Machine-learning estimates, not calculations

We ran ML-estimated r²SCAN+rVV10 on a BaAg5(10-10) (P6/mmm)/Y2BiO2(103) (I4/mmm) stack and found that its work of separation is 1 J/m². When a RhSi(100) (P213)/Co(100) (Fm-3m) stack is calculated with ML-estimated r²SCAN+rVV10, the work of separation is 3.68 J/m². We ran ML-estimated r²SCAN+rVV10 on a RuAl(100) (Pm-3m)/TaB(001) (Cmcm) stack and found that its work of separation is 6.28 J/m². We ran ML-estimated r²SCAN+rVV10 on a Mg(0001) (P63/mmc)/ZrO2(001) (P42/nmc) stack (remark: this method failed a lab check: work of separation) and found that its work of separation is 0.96 J/m². We ran ML-estimated r²SCAN+rVV10 on Fm-3m GeTe(100) on P3121 BaZnO2(01-12) and found that its work of separation is 1.14 J/m². When a HfC(100) (Fm-3m)/SrF2(110) (Fm-3m) stack is calculated with ML-estimated r²SCAN+rVV10 (remark: this method failed a lab check: work of separation), the work of separation is 0.66 J/m². When a CuRhO2(01-12) (R-3m)/AuBr(001) (P42/ncm) stack is calculated with ML-estimated r²SCAN+rVV10, the work of separation is 0.47 J/m². When a LaZn5(10-10) (P6/mmm)/HfTe5(010) (Cmcm) stack is calculated with ML-estimated r²SCAN+rVV10, the work of separation is 1.31 J/m². When a Mo2N(001) (I41/amd)/TlInTe2(110) (I4/mcm) stack is calculated with ML-estimated r²SCAN+rVV10 (remark: this method failed a lab check: work of separation), the work of separation is 1.72 J/m². We ran ML-estimated r²SCAN+rVV10 on a Fe3Al(100) (Fm-3m)/V3B2(201) (P4/mbm) stack and found that its work of separation is 4.76 J/m². We ran ML-estimated r²SCAN+rVV10 on a FeNi(001) (P4/mmm)/Ca(111) (Fm-3m) stack and found that its work of separation is 2.29 J/m². We ran ML-estimated r²SCAN+rVV10 on a Ni3B(010) (Pnma)/Co2MnSi(110) (Fm-3m) stack and found that its work of separation is 4.44 J/m².